Values estimated by a neural network for real and hypothetical materials (not simulated directly):

Sr12Rh5Te [Immm]
functional: ML-r²SCAN
plasma frequency along the direction where it is lowest: 1.4 eV

ordered CuInSe1.5S0.5 [C2], Cl at the S position, in the growth that favours it most
functional: ML-r2SCAN with HSE06 band edges
remark: further charges may be stable
charge-state +1 formation energy (E_F at the VB maximum): 0.1 eV

Sc4Mn2Ag [R-3m]
functional: ML-r²SCAN
imaginary part of the interband dielectric function at 3 eV: 9

LiSc2Au3 [P4/mmm]
functional: ML-r²SCAN
plasma frequency along the direction where it is lowest: 4.6 eV